Estimated by a model fitted to DFT

LaMg₂(111) (Fd-3m) on top of MgO₂H₂(0001) (P-3m1) by ML-estimated r2SCAN+rVV10 (remark: this method failed a lab check: work of separation) => work of separation 0.6 J/m²
thorium monotelluride (111) (Pm-3m) on top of lutetium pyrosilicate (110) (C2/m) by ML-estimated r2SCAN+rVV10 (remark: this method failed a lab check: work of separation) => work of separation 1.5 J/m²
CaAg(010) (Cmcm) on top of lead iodide (0001) (P6₃mc) [4H polytype] by ML-estimated r2SCAN+rVV10 (remark: this method failed a lab check: work of separation) => work of separation 0.7 J/m²
MgAg(110) (Pm-3m) on top of Mn₂Au(001) (I4/mmm) by ML-estimated r2SCAN+rVV10 => work of separation 2.1 J/m²
cobalt(0001) (P6₃/mmc) on top of magnesium fluoride (101) (P4₂/mnm) by ML-estimated r2SCAN+rVV10 (remark: this method failed a lab check: work of separation) => work of separation 0.5 J/m²
PrMg(100) (Pm-3m) on top of Rb₂PtC₂(10-10) (P-3m1) by ML-estimated r2SCAN+rVV10 (remark: this method failed a lab check: work of separation) => work of separation 0.2 J/m²
Fm-3m LaMg3(110) on P4/nmm ZrS(001) by ML-estimated r2SCAN+rVV10 => work of separation 1 J/m²
niobium diantimonide (20-1) (C2/m) on top of Rb₂HgO₂(110) (I4/mmm) by ML-estimated r2SCAN+rVV10 (remark: this method failed a lab check: work of separation) => work of separation 0.6 J/m²
Co(0001) on Ga2O3(010) (β-gallia structure) by ML-estimated r2SCAN+rVV10 (remark: this method failed a lab check: a work of adhesion's change between two substrates) => work of separation 2.1 J/m²
rhodium(111) (Fm-3m) on top of titanium disilicide (010) (Fddd) by ML-estimated r2SCAN+rVV10 => work of separation 4.6 J/m²
Nb₃Al₂C(100) (P4₁32) on top of niobium-germanium(100) (Pm-3n) by ML-estimated r2SCAN+rVV10 => work of separation 4.6 J/m²
rhodium(111) coating on strontium molybdate (001) by ML-estimated r2SCAN+rVV10 (remark: this method failed a lab check: a work of adhesion's change between two substrates) => work of separation 0.9 J/m²